Machine-learning estimates, not calculations

crystal; symmetry; case; functional; result
monoclinic HfO2; P21/c, monoclinic; Va_Hf–O_i pair; ML-estimated HSE06; binding energy Eb for Fermi level in the middle of the gap (positive = bound) 0.54 eV
4H-SiC; -; Ag_C–Co_Si pair; ML-estimated HSE06; binding energy Eb for (Ag_C-Co_Si)^1+ from Ag_C^1+ + Co_Si^0 (positive = bound) 2.13 eV